Within ML-DFT (r2SCAN), the (30-34) surface of Zr3F (P6322) is found to have a surface energy σ of 1.60 J/m2.